Learned estimates of DFT results for materials that may not exist (not first-principles results):

At the ML-r2SCAN+rVV10 level, Cs4In3AlSi2As8 (I222) shows a G-modulus of 17.0 GPa.

According to ML-r2SCAN and r2SCAN+rVV10, GaIn4LiSr6As9 (P-1) has a static dielectric constant of 18.6.

According to ML-r2SCAN+rVV10, In8Tl4GeSi2Te19 (C2) (temperature: 300) has an isotopically pure average lattice thermal conductivity at room temperature (r2SCAN, BTE) of 0.248 W m⁻¹ K⁻¹.

At the ML-r²SCAN level, VCa2H6 (Fm-3m) shows a clamped-ion dielectric permittivity ε(∞) of 4.42.

At the ML-r2SCAN+U level, the Vac_{O}⁰ defect in Mo2CrO6 (P42/mnm) (O-rich) shows a formation enthalpy of 4.80 eV.

At the ML-HSE level, the N_{O} defect in Cs3YP2O8 (P21) (remark: further charges may be stable) shows a charge-state transition level (+/0) referenced to the VBM of 1.38 eV.

At the ML-r²SCAN level, Sr3Zn2Al2 (Pcc2) shows a bare plasma frequency ω_pl of 2.83 eV.

At the ML-r²SCAN level, Mg4Ba5 (C2/m) shows a G-modulus of 6.9 GPa.

At the ML-r2SCAN+rVV10 with HSE06 band edges level, hexagonal NaO(10-10) covered by rock-salt ThSe(100) (remark: this method failed a lab check) shows a barrier height Φ_Bn of 0.90 eV.

According to ML-r2SCAN+rVV10, a monoclinic InTaO4(110)/perovskite YScO3(100) stack (remark: this method failed a lab check) has an interface separation energy of 2.15 J/m^2.

At the ML-HSE06 + spin-orbit coupling level, the Al0.5Ga0.5As0.6875Sb0.3125/Ge heterojunction on a (001) GaAs substrate (remark: this method failed a lab check) shows a conduction band lineup (Ge measured from Al0.5Ga0.5As0.6875Sb0.3125) of -0.23 eV.

At the ML-r2SCAN+rVV10 level, C11H12FIN4O3 (P1) shows a G-modulus of 5.7 GPa.

At the ML-r²SCAN level, Pd2TlLu3Ho2Sr (P63mc) shows a formation energy of -0.53 eV atom⁻¹.

According to ML-r²SCAN, Ga in Ag at 900 K has a free energy change per solute atom on segregation from the bulk to grain boundaries of -0.20 eV.

At the ML-r2SCAN+rVV10 level, amorphous (SiO2)0.766(ZrO2)0.17(La2O3)0.043(B2O3)0.021 (remark: a learned potential made the glass) shows a Young's modulus of elasticity of 65 GPa.

According to ML-r²SCAN, Cu2WTi3 (P4/mmm) has a bare plasma frequency ω_pl of 3.88 eV.

According to ML-r²SCAN, Nb3Sr2LiO10 (I-4m2) has an electron band mass of 0.48 m₀.

At the ML-r²SCAN level, Zn2AlSeS2 (Cc) shows a bulk elastic modulus of 64 GPa.

According to ML-r²SCAN, a (001)-oriented surface of Ir4Ru5Nb4 (I4/m) has an E_vac − E_F of 4.54 eV.

At the ML-r2SCAN+rVV10 level, a (111)-oriented surface of Mo2H (C222) shows a surface energy per unit area of 2.75 J/m^2.

At the ML model of a dielectric-dependent hybrid + spin-orbit coupling level, BaSnO3/SrHfO3 on La0.5Bi0.5Al0.75Sc0.25O3(001) (remark: this method failed a lab check) shows a conduction band lineup (SrHfO3 measured from BaSnO3) of 2.77 eV.

According to ML-r²SCAN, amorphous Cu65Ta29B6 (at.%) (remark: a learned potential made the glass) has a per-atom formation energy of 0.11 eV atom⁻¹.

At the ML-r2SCAN+rVV10 level, two-layer ZnAl2Se4 (remark: this method failed a lab check) shows a separation work of 0.323 J/m^2.

According to ML-r²SCAN, RhY5Se4 (I4/m) has a bare plasma frequency ω_pl of 2.11 eV.

According to ML-r2SCAN+rVV10, glassy Ge19.3Y11Ta4.1O65.5 (remark: a learned potential made the glass) has a per-atom formation energy of -2.56 eV atom⁻¹.

According to ML-r²SCAN, the (110) surface of SrSmAlO4 (I4mm) (from the bulk band edges) (remark: 4f levels left out) has an ionisation energy of 6.12 eV.

At the ML-r²SCAN level, BiIn2Zn2 (I41/amd) shows a G-modulus of 13.2 GPa.

According to ML-r2SCAN with HSE06 band edges, interstitial H in Mo7P6PbO37 (P-1) (remark: further charges may be stable) has a charge-state transition level (+/0) referenced to the VBM of 2.28 eV.

According to ML-r2SCAN with HSE06 band edges, the Hf_{Y} defect in YF3 (P-3c1) (remark: further charges may be stable) has a charge-state transition level (+/0) referenced to the VBM of 8.21 eV.

According to ML-r²SCAN, Sn2Mg3Ca (C2/m) (remark: without LO-TO splitting) has a highest Γ-point phonon frequency of 262 1/cm.

At the ML-r2SCAN+rVV10 with HSE06 band edges level, the BiOBr monolayer/Pd(111) interface (remark: this method failed a lab check) shows a barrier height Φ_Bn of -0.18 eV.

At the ML-r²SCAN level, Mg2Zr3ZnSi6Pt6 (P-3m1) shows a G-modulus of 54 GPa.